Estimated by a model fitted to DFT

We ran surrogate HSE06 on a complex of silver replacing a silicon atom and a P_Si substitution in 4H-SiC and found that its binding energy (positive if they attract) (Ag_Si(-2) + P_Si(+1) → Ag_Si–P_Si(-1)) is 1.06 eV.

When a complex of one H atom in an interstitial position and Sn on the Al sublattice at nearest-neighbour separation in wurtzite AlN is calculated with ML-predicted HSE06, the binding energy (Fermi level at the valence band's top) is -0.52 eV.

We ran ML-estimated HSE06 on P occupying one In site in the first coordination shell of Cl at a site normally held by P in ZB InP and found that its binding energy with the Fermi level at the valence band's top is -0.66 eV.

When the Cl interstitial adjacent to one O atom in place of a host As atom in cubic BAs is calculated with ML-estimated HSE06, the binding energy (Fermi level at the conduction band's bottom) is 1.39 eV.